Estimates, from a fitted model

For each compound: ML-estimated fundamental gap [electron volts]; ML-estimated Debye temperature θ_D [K]
C2/c Ba$_3$Al$_2$P$_4$ is 1.79 275
BaTb8Ga2NiO17 is 3.95 415
Be$_{0.8}$Hg$_{0.2}$Se is 2.60 305
Ba$_{0.4}$Mg$_{0.6}$Cu$_2$SiSe$_4$ is 2.47 253
TmMnCuS$_3$ is 2.17 267
RbSn$_2$F$_{0.25}$Cl$_{4.75}$ is 3.91 161
Sr$_6$Ni$_{25}$S$_{27}$ is 0.76 323
Cu$_2$AlN$_2$F is 1.77 428
Sc$_2$Al$_2$Cd$_3$Se$_7$Te$_2$ is 2.04 198
AlSCl$_{2.96}$Br$_{0.04}$O$_2$ is 4.55 199
CsFeAlP$_2$HO$_9$ is 2.87 421
AlSO2F5 is 7.82 329
Sn$_{0.12}$TePb$_{0.88}$ is 0.19 174
CsZnInS$_3$ is 3.26 201
RbCe$_2$Br$_7$ is 3.54 148
SrCu$_2$SiS$_4$ is 3.05 328
K$_2$TlFeF$_6$ is 3.15 246
P4/nbm K2CaV4O12 is 2.89 351
Cd$_3$AgAsS$_6$ is 2.08 210
Sr0.94Ca0.06TaO2N is 2.18 477
SrYNaO3 is 5.84 461
Sc$_2$SeO$_6$ is 4.52 571
LaMg2I7 is 4.00 134
Sb$_2$Se$_{0.3}$O$_{2.7}$ is 2.59 244